Values estimated by a neural network for known or invented materials:

With ML-DFT-r2SCAN, we obtain for SrYAl2ZrN5 (space group R3m) a cohesive energy of 5.85 eV/atom.
Calculations on MgTi4Fe5 (space group P4/mmm) with ML-r2SCAN+rVV10 yield a cohesive energy of 4.69 eV/atom.
With ML-DFT-r2SCAN, we obtain for orthorhombic Sr2AcTaN4 (space group Pmn21, #31) a cohesive energy of 5.62 eV/atom.
With ML-DFT-r2SCAN, we obtain for orthorhombic La3SbO4Cl4 (space group Pmm2, #25) a cohesive energy of 5.62 eV/atom.
With ML-DFT-r2SCAN, we obtain for monoclinic Li2MgRh (space group P2/c, #13) a cohesive energy of 2.77 eV/atom.
Calculations on orthorhombic Ca12Ag10PdPt (space group I212121, #24) with ML-DFT-r2SCAN yield a cohesive energy of 3.01 eV/atom.
Calculations on monoclinic Ca3Co2Cu4 (space group C2/m, #12) with ML-DFT-r2SCAN yield a cohesive energy of 3.50 eV/atom.
With ML-DFT-r2SCAN, we obtain for cubic MgSe (space group F-43m, #216) a cohesive energy of 3.54 eV/atom.
Calculations on Bi3NbO6 (space group R-3) with ML-DFT-r2SCAN yield a cohesive energy of 4.70 eV/atom.
With ML-DFT-r2SCAN, we obtain for orthorhombic Zr2MnPtN (space group Amm2, #38) a cohesive energy of 6.17 eV/atom.
Calculations on triclinic PtH2Br4 (space group P-1, #2) with ML-r2SCAN+rVV10 yield a cohesive energy of 2.63 eV/atom.
With ML-DFT-r2SCAN, we obtain for Zr2Se (space group Pnma) a cohesive energy of 5.66 eV/atom.
Calculations on PmUZnSn4IrRu (space group F-43m) with ML-DFT-r2SCAN yield a cohesive energy of 4.56 eV/atom.
With ML-DFT-r2SCAN, we obtain for tetragonal LaCrSi (space group P42/mcm, #132) a cohesive energy of 4.46 eV/atom.
With ML-DFT-r2SCAN, we obtain for monoclinic SrGeS2 (space group P21, #4) a cohesive energy of 4.22 eV/atom.
Calculations on La5Mg4 (space group P-4n2) with ML-DFT-r2SCAN yield a cohesive energy of 3.02 eV/atom.
Calculations on tetragonal Sr9Ce3Ir2Rh2 (space group I4/mmm, #139) with ML-r2SCAN+rVV10 yield a cohesive energy of 3.79 eV/atom.
Calculations on orthorhombic Al2TeO6 (space group Pnnm, #58) with ML-r2SCAN+rVV10 yield a cohesive energy of 5.38 eV/atom.
With ML-DFT-r2SCAN, we obtain for cubic Ta7Si (space group Pm-3, #200) a cohesive energy of 7.68 eV/atom.
With ML-DFT-r2SCAN, we obtain for triclinic NaSr4SiS4 (space group P-1, #2) a cohesive energy of 4.38 eV/atom.
Calculations on trigonal PbC2 (space group P321, #150) with ML-r2SCAN+rVV10 yield a cohesive energy of 5.97 eV/atom.
With ML-DFT-r2SCAN, we obtain for Ca2PtP (space group Amm2) a cohesive energy of 4.43 eV/atom.
With ML-r2SCAN+rVV10, we obtain for monoclinic CsPb2I5 (space group C2/m, #12) a cohesive energy of 2.73 eV/atom.
With ML-DFT-r2SCAN, we obtain for orthorhombic NaTa2Sn (space group Pmma, #51) a cohesive energy of 5.10 eV/atom.
With ML-DFT-r2SCAN, we obtain for Ag3ThAl4 (space group Immm) a cohesive energy of 3.78 eV/atom.
Calculations on monoclinic CaZnAlTaO6 (space group Pc, #7) with ML-DFT-r2SCAN yield a cohesive energy of 6.18 eV/atom.
With ML-r2SCAN+rVV10, we obtain for hexagonal Ti3Se4 (space group P63/m, #176) a cohesive energy of 5.00 eV/atom.
Calculations on orthorhombic Li2ZnC7 (space group Cmmm, #65) with ML-DFT-r2SCAN yield a cohesive energy of 5.80 eV/atom.
With ML-DFT-r2SCAN, we obtain for monoclinic Ba2La2Mg3ZrReN9 (space group P21/c, #14) a cohesive energy of 5.25 eV/atom.
Calculations on tetragonal Mg3Am2O7 (space group I4/mmm, #139) with ML-DFT-r2SCAN yield a cohesive energy of 5.40 eV/atom.
With ML-DFT-r2SCAN, we obtain for orthorhombic Zn3Ge (space group Pnma, #62) a cohesive energy of 1.99 eV/atom.
With ML-DFT-r2SCAN, we obtain for Zr2Ni2Pd2GeAl (space group P-4m2) a cohesive energy of 5.19 eV/atom.